Estimates for ideal, clean interfaces

ML-r2SCAN+rVV10 predicts that Ce(001) on KBr(110) (rock salt structure) (remark: this method failed a lab check: a work of adhesion's change between two substrates) has an interfacial work of separation of 0.46 J/m².